# Values estimated by a neural network (not first-principles results)

Sr6Pd2Au (#71), neutral Sr vacancy, Sr-rich conditions; ML-DFT (r2SCAN); E_f 1.19 eV
MoTi4N5 (#71), neutral N vacancy, N-rich conditions; ML-DFT (r2SCAN); E_f 1.19 eV
Mn2As2Ru3Rh (#1), neutral As vacancy, As-rich conditions; ML-r2SCAN+rVV10; E_f 3.14 eV
ZrAlAs (#129), neutral Zr vacancy, Zr-rich conditions; ML-r2SCAN+rVV10; E_f 2.73 eV